Machine-learning estimates, not calculations

Within ML-predicted HSE06 hybrid DFT, B at a substitutional site next to Se at a substitutional site (B_C–Se_C) in cubic diamond (C) is found to have a complex binding energy (energy released on pairing) for n-type limit, EF = Ec of 0.47 eV. Within ML-estimated HSE06 hybrid DFT, a Se dopant on a F site next to Be in an interstitial position (Se_F–Be_i) in cubic CaF2 (remark: shallow levels aren't counted) is found to have a double donor level (+2/+1) above Ev of 2.73 eV. A Lu dopant on a Si site next to a Ta dopant on a Si site (Lu_Si–Ta_Si) in zircon-type HfSiO4 was studied in estimated HSE06 hybrid DFT, where its complex binding energy (energy released on pairing) for Lu_Si[+1] + Ta_Si[+1] -> (Lu_Si-Ta_Si)[+2] equals 0.04 eV. Within ML-HSE06 hybrid DFT, C on Al's site next to Ga on Al's site in wurtzite AlN [P63mc] (remark: shallow levels aren't counted) is found to have a double donor level (+2/+1) above Ev of 0.29 eV. Within ML-estimated HSE06 hybrid DFT, Zn on In's site next to Zr on In's site in CuAu-I ordered InGaAs2 [P-4m2] (an ordered alloy) is found to have a complex binding energy (energy released on pairing) for p-type limit, EF = Ev of 0.26 eV. A Re dopant on a Si site next to a Sn dopant on a Si site (Re_Si–Sn_Si) in quartz (SiO2) [No. 154] was studied in ML-predicted HSE06 hybrid DFT, where its complex binding energy (energy released on pairing) for Re_Si[0] + Sn_Si[0] -> (Re_Si-Sn_Si)[0] equals 0.3 eV. Within ML-estimated HSE06 hybrid DFT, migration of the Hf interstitial in ZnSe (1+ charge state) is found to have a migration barrier of 1.39 eV. A Be dopant on a Si site next to a Ti dopant on a Si site (Be_Si–Ti_Si) in tetragonal ZrSiO4 [No. 141] was studied in ML-estimated HSE06 hybrid DFT (remark: shallow levels aren't counted), where its donor level (+1/0) above Ev equals 0.63 eV. An Ag dopant on a Sn site next to Sn on the O site (Ag_Sn–Sn_O) in alpha-SnO [No. 129] was studied in ML-predicted HSE06 hybrid DFT, where its complex binding energy (energy released on pairing) for neutral pair from neutral constituents equals 1.28 eV. An O monovacancy next to Ni in an interstitial position (V_O–Ni_i) in MgO was studied in ML-estimated HSE06 hybrid DFT, where its complex binding energy (energy released on pairing) for V_O[+1] + Ni_i[+1] -> (V_O-Ni_i)[+2] equals 0.34 eV. Within ML-estimated HSE06 hybrid DFT, K in an interstitial position next to K in an interstitial position (K_i–K_i) in 2H-WS2 is found to have a complex binding energy (energy released on pairing) for K_i[+1] + K_i[+1] -> (K_i-K_i)[+2] of -0.38 eV. Within estimated HSE06 hybrid DFT, a Ba dopant on a Sr site next to a Sc dopant on a Ti site (Ba_Sr–Sc_Ti) in tetragonal SrTiO3 [No. 140] is found to have a complex binding energy (energy released on pairing) for EF = Ev + Eg/2 of -0.21 eV. Within estimated HSE06 hybrid DFT, a N dopant on an O site next to Be in an interstitial position (N_O–Be_i) in monoclinic HfO2 (remark: shallow levels aren't counted) is found to have a transition level (+5/+4) above Ev of 1 eV. C at a substitutional site next to K in an interstitial position (C_Si–K_i) in Si was studied in ML-HSE06 hybrid DFT, where its complex binding energy (energy released on pairing) for EF = Ev + Eg/2 equals -0.21 eV. Migration of the Se interstitial in θ-Al2O3 (2+ charge state) was studied in surrogate r2SCAN meta-GGA, where its migration barrier equals 0.65 eV. Within ML-predicted HSE06 hybrid DFT, N at a substitutional site next to F in an interstitial position (N_Ge–F_i) in Ge is found to have a complex binding energy (energy released on pairing) for neutral pair from neutral constituents of 1.43 eV. Within ML-predicted HSE06 hybrid DFT, a S dopant on an O site next to Cr in an interstitial position (S_O–Cr_i) in alpha-quartz GeO2 is found to have a complex binding energy (energy released on pairing) for neutral pair from neutral constituents of 0.46 eV. A vanadium dopant on a Si site next to Co in an interstitial position in 4H-SiC was studied in ML-predicted HSE06 hybrid DFT (remark: shallow levels aren't counted), where its acceptor ionization energy (0/-1) equals 2.85 eV. Fe on Y's site next to Si on Y's site in cubic Y2O3 [Ia-3] was studied in ML-predicted HSE06 hybrid DFT (remark: shallow levels aren't counted), where its triple acceptor level (-2/-3) above Ev equals 5.46 eV. Within ML-predicted HSE06 hybrid DFT, an Ag dopant on a Mo site next to a Re dopant on a Mo site (Ag_Mo–Re_Mo) in molybdenite (MoS2) [No. 194] (remark: shallow levels aren't counted) is found to have a double acceptor level (-1/-2) above Ev of 1.04 eV. Ti on Hf's site next to Zn on Zr's site in HfZrO4 [Pc] (an ordered alloy) was studied in surrogate HSE06 hybrid DFT, where its complex binding energy (energy released on pairing) for Fermi level at the host's own trapped hole's level equals 0.22 eV. A P dopant on a Zr site next to an O monovacancy (P_Zr–V_O) in monoclinic ZrO2 was studied in ML-estimated HSE06 hybrid DFT (remark: shallow levels aren't counted), where its double acceptor level (-1/-2) below Ec equals 0.59 eV. A Ge dopant on a La site next to a Ti dopant on a La site (Ge_La–Ti_La) in hexagonal La2O3 was studied in estimated HSE06 hybrid DFT, where its complex binding energy (energy released on pairing) for Ge_La[-1] + Ti_La[0] -> (Ge_La-Ti_La)[-1] equals 0.33 eV. Within ML-HSE06 hybrid DFT, a C dopant on a Ga site next to a Ti dopant on a Ga site (C_Ga–Ti_Ga) in GaSb is found to have a complex binding energy (energy released on pairing) for neutral pair from neutral constituents of 0.58 eV. Within estimated r2SCAN meta-GGA, migration of the Cu interstitial in CdTe (neutral charge state) is found to have a migration barrier of 0.27 eV. Within ML-estimated HSE06 hybrid DFT, a Ta dopant on a Ga site next to a Ga monovacancy (Ta_Ga–V_Ga) in β-Ga2O3 is found to have a complex binding energy (energy released on pairing) for Fermi level at the host's own trapped hole's level of -0.85 eV. Within surrogate HSE06 hybrid DFT, an Ag dopant on an Al site next to Cl in an interstitial position (Ag_Al–Cl_i) in AlAs (remark: shallow levels aren't counted) is found to have a transition level (-1/-3) below Ec of 0.14 eV. A Ba dopant on a Ga site next to a Hf dopant on a Ga site (Ba_Ga–Hf_Ga) in GaAs was studied in ML-estimated HSE06 hybrid DFT, where its complex binding energy (energy released on pairing) for p-type limit, EF = Ev equals -0.03 eV. Within ML-predicted HSE06 hybrid DFT, a Li dopant on a Zn site next to Na in an interstitial position (Li_Zn–Na_i) in zinc-blende ZnS [No. 216] is found to have a complex binding energy (energy released on pairing) for p-type limit, EF = Ev of 0.66 eV. Within ML-predicted HSE06 hybrid DFT, substitutional K on the Zn site adjacent to substitutional P on the Zn site in wurtzite ZnO [P63mc, #186] is found to have a complex binding energy (energy released on pairing) for p-type limit, EF = Ev of 1.32 eV. Migration of the Sb interstitial in zinc-blende BAs (1- charge state) was studied in estimated HSE06 hybrid DFT, where its migration barrier equals 1.68 eV. Nb on B's site next to interstitial Ni in BN [F-43m] was studied in ML-estimated HSE06 hybrid DFT, where its complex binding energy (energy released on pairing) for Nb_B[+1] + Ni_i[+1] -> (Nb_B-Ni_i)[+2] equals 0.61 eV.